Estimates, from a fitted model

# ML-estimated atomic volume [Å³]; ML-estimated Vickers hardness [gigapascals]; ML-estimated Debye characteristic temperature [kelvin]; ML-estimated bulk modulus [GPa]
K₃GdC₆N₆: 20.6 1.28 190 20.4
K₃CoAs₂P₃O₁₅: 14.20 3.51 390 48.3
Cs2P9W5O33 (P-1): 13.94 7.7 360 54
Al₀.₀₁C₀.₉₉O₂: 14.43 2.50 210 8.2